compound & theory & remark & result \\
\hline
InₓAl₁₋ₓP (x = 0.75)/Si₁₋ₓGeₓ (x = 0.875) heterojunction on a (001) GaAs substrate & ML-HSE06 + spin-orbit coupling & this method failed a lab check & valence band offset ΔE_v (positive if lower in Si₀.₁₂₅Ge₀.₈₇₅) -1.0 eV \\
In₀.₃₁₂₅Al₀.₁₈₇₅Ga₀.₅As₀.₆₂₅P₀.₃₇₅/In₀.₃₇₅Al₀.₆₂₅As₀.₇₅P₀.₂₅ heterojunction on a (001) In₀.₉₃₇₅Ga₀.₀₆₂₅P substrate & ML-HSE06 + spin-orbit coupling & this method failed a lab check & valence band offset ΔE_v (positive if lower in In₀.₃₇₅Al₀.₆₂₅As₀.₇₅P₀.₂₅) 0.2 eV \\
InₓGa₁₋ₓP (x = 0.4375)/GaP heterojunction on a (001) GaAs substrate & ML-HSE06 + spin-orbit coupling & this method failed a lab check & valence band offset ΔE_v (positive if lower in GaP) -0.2 eV \\
HgₓZn₁₋ₓS (x = 0.3125)/AlₓGa₁₋ₓAs (x = 0.6875) heterojunction on a (001) GaAs substrate & ML-HSE06 + spin-orbit coupling & this method failed a lab check & valence band offset ΔE_v (positive if lower in Al₀.₆₈₇₅Ga₀.₃₁₂₅As) -0.8 eV \\
InAs/In₀.₉₃₇₅Ga₀.₀₆₂₅As₀.₅₆₂₅P₀.₄₃₇₅ heterojunction on a (001) InP substrate & ML-HSE06 + spin-orbit coupling & this method failed a lab check & valence band offset ΔE_v (positive if lower in In₀.₉₃₇₅Ga₀.₀₆₂₅As₀.₅₆₂₅P₀.₄₃₇₅) 0.3 eV \\
ZnSe/In₀.₇₅Al₀.₂₅As₀.₁₂₅P₀.₈₇₅ heterojunction on a (110) Ge substrate & ML-HSE06 + spin-orbit coupling & this method failed a lab check & valence band offset ΔE_v (positive if lower in In₀.₇₅Al₀.₂₅As₀.₁₂₅P₀.₈₇₅) -0.6 eV \\
In0.25Ga0.75As0.125Sb0.875/AlAs0.125Sb0.875 on InP(001) & ML-HSE06 + spin-orbit coupling & this method failed a lab check & valence band offset ΔE_v (positive if lower in AlAs₀.₁₂₅Sb₀.₈₇₅) 0.6 eV \\
Ge/ZnS₁₋ₓTeₓ (x = 0.375) heterojunction on a (001) ZnSe substrate & ML-HSE06 + spin-orbit coupling & this method failed a lab check & valence band offset ΔE_v (positive if lower in ZnS₀.₆₂₅Te₀.₃₇₅) 1.1 eV \\
Al0.3125Ga0.6875As0.75P0.25/In0.5625Ga0.4375P on GaSb(001) & ML-HSE06 + spin-orbit coupling & this method failed a lab check & valence band offset ΔE_v (positive if lower in In₀.₅₆₂₅Ga₀.₄₃₇₅P) 0.2 eV \\
ZnₓCd₁₋ₓSe (x = 0.3125)/Al₀.₉₃₇₅Ga₀.₀₆₂₅As₀.₇₅P₀.₂₅ heterojunction on a (001) InP substrate & ML-HSE06 + spin-orbit coupling & this method failed a lab check & valence band offset ΔE_v (positive if lower in Al₀.₉₃₇₅Ga₀.₀₆₂₅As₀.₇₅P₀.₂₅) -0.5 eV \\
ZnSe₁₋ₓTeₓ (x = 0.125)/Si₁₋ₓGeₓ (x = 0.6875) heterojunction on a (110) In₀.₃₁₂₅Al₀.₆₈₇₅P substrate & ML-HSE06 + spin-orbit coupling & this method failed a lab check & valence band offset ΔE_v (positive if lower in Si₀.₃₁₂₅Ge₀.₆₈₇₅) -1.0 eV \\
In₀.₈₁₂₅Al₀.₁₈₇₅P₀.₄₃₇₅Sb₀.₅₆₂₅/InAs heterojunction on a (001) InAs substrate & ML-HSE06 + spin-orbit coupling & this method failed a lab check & valence band offset ΔE_v (positive if lower in InAs) 0.3 eV \\
In0.5625Al0.1875Ga0.25As/CdTe on InP(001) & ML-HSE06 + spin-orbit coupling & this method failed a lab check & valence band offset ΔE_v (positive if lower in CdTe) -0.4 eV \\
GaSb/InₓGa₁₋ₓSb (x = 0.25) heterojunction on a (001) AlAs substrate & ML-HSE06 + spin-orbit coupling & this method failed a lab check & valence band offset ΔE_v (positive if lower in In₀.₂₅Ga₀.₇₅Sb) -0.1 eV \\
Si₁₋ₓGeₓ (x = 0.75)/Si₁₋ₓGeₓ (x = 0.5625) heterojunction on a (001) Ge substrate & ML-HSE06 + spin-orbit coupling & this method failed a lab check & valence band offset ΔE_v (positive if lower in Si₀.₄₃₇₅Ge₀.₅₆₂₅) 0.1 eV \\
InₓAl₁₋ₓAs (x = 0.25)/AlₓGa₁₋ₓSb (x = 0.125) heterojunction on a (001) In₀.₆₂₅Ga₀.₃₇₅As substrate & ML-HSE06 + spin-orbit coupling & this method failed a lab check & valence band offset ΔE_v (positive if lower in Al₀.₁₂₅Ga₀.₈₇₅Sb) -1.1 eV \\
In₀.₁₂₅Al₀.₃₁₂₅Ga₀.₅₆₂₅As/In₀.₀₆₂₅Al₀.₁₈₇₅Ga₀.₇₅As₀.₇₅P₀.₂₅ heterojunction on a (001) Si substrate & ML-HSE06 + spin-orbit coupling & this method failed a lab check & valence band offset ΔE_v (positive if lower in In₀.₀₆₂₅Al₀.₁₈₇₅Ga₀.₇₅As₀.₇₅P₀.₂₅) 0.1 eV \\
In₀.₂₅Ga₀.₇₅As₀.₃₁₂₅P₀.₆₈₇₅/InₓGa₁₋ₓAs (x = 0.125) heterojunction on a (001) GaAs substrate & ML-HSE06 + spin-orbit coupling & this method failed a lab check & valence band offset ΔE_v (positive if lower in In₀.₁₂₅Ga₀.₈₇₅As) -0.3 eV \\
In₀.₂₅Al₀.₁₈₇₅Ga₀.₅₆₂₅As/In₀.₄₃₇₅Al₀.₁₈₇₅Ga₀.₃₇₅P heterojunction on a (001) GaAs substrate & ML-HSE06 + spin-orbit coupling & this method failed a lab check & valence band offset ΔE_v (positive if lower in In₀.₄₃₇₅Al₀.₁₈₇₅Ga₀.₃₇₅P) 0.6 eV \\
AlSb/GaAs₁₋ₓSbₓ (x = 0.4375) heterojunction on a (001) InAs substrate & ML-HSE06 + spin-orbit coupling & this method failed a lab check & valence band offset ΔE_v (positive if lower in GaAs₀.₅₆₂₅Sb₀.₄₃₇₅) -0.3 eV \\
In0.1875Al0.8125As/GaAs0.875Sb0.125 on GaSb(110) & ML-HSE06 + spin-orbit coupling & this method failed a lab check & valence band offset ΔE_v (positive if lower in GaAs₀.₈₇₅Sb₀.₁₂₅) -0.5 eV \\
In0.625Al0.0625Ga0.3125P/In0.3125Al0.5Ga0.1875As on In0.25Ga0.75As(110) & ML-HSE06 + spin-orbit coupling & this method failed a lab check & valence band offset ΔE_v (positive if lower in In₀.₃₁₂₅Al₀.₅Ga₀.₁₈₇₅As) -0.2 eV \\
GaAs₁₋ₓSbₓ (x = 0.375)/AlAs₁₋ₓPₓ (x = 0.6875) heterojunction on a (001) InP substrate & ML-HSE06 + spin-orbit coupling & this method failed a lab check & valence band offset ΔE_v (positive if lower in AlAs₀.₃₁₂₅P₀.₆₈₇₅) 0.9 eV \\
In₀.₁₈₇₅Al₀.₇₅Ga₀.₀₆₂₅P/In₀.₅₆₂₅Al₀.₃₁₂₅Ga₀.₁₂₅P heterojunction on a (001) GaP₀.₇₅Sb₀.₂₅ substrate & ML-HSE06 + spin-orbit coupling & this method failed a lab check & valence band offset ΔE_v (positive if lower in In₀.₅₆₂₅Al₀.₃₁₂₅Ga₀.₁₂₅P) -0.3 eV \\